According to ML-r2SCAN meta-GGA, the (0001) facet of rhombohedral magnesium hexafluorostannate in R-3, #148 has an E_SS − E_V (filled surface states) of 1.15 eV.